Formula; Symmetry; Theory; Remark; Result
La2YTi6Fe3Sn3; Pm-3m, no. 221; ML-r²SCAN+rVV10; -; modulus of rigidity 45.3 GPa
Mn2Nb3Sn6BO19; C2/m, no. 12; ML-r²SCAN+U; -; predicted band-gap energy 1.89 eV
amorphous Ge17Sb18Se26S39; -; ML-r²SCAN+D3; a learned potential made the glass; predicted band gap (tail states excluded) 2.01 eV
amorphous 82.2Ga2O3-13.1ZnO-4.7In2O3 (mol%); -; ML-r²SCAN+rVV10; a learned potential made the glass; Young's modulus of elasticity 115 GPa
NbFe4Ag; F-43m, no. 216; ML-r²SCAN; without LO-TO splitting; highest-frequency Γ mode without LO–TO splitting 359 cm-1
WMn2Ni9; P4/mmm, no. 123; ML-r²SCAN; -; room-temperature resistivity 26.7 μΩ-cm
CsEu(SO4)2; P-3, no. 147; ML-r²SCAN; -; effective mass of a hole (m*_h) 12.5 mₑ
In0.1875Ga0.8125As0.25Sb0.75/In0.5Ga0.5As0.5Sb0.5 heterojunction, coherently strained to (001)-oriented AlAs; -; ML-HSE06 with spin–orbit coupling; this method failed a lab check; conduction band offset of In0.5Ga0.5As0.5Sb0.5 with respect to In0.1875Ga0.8125As0.25Sb0.75 -0.19 eV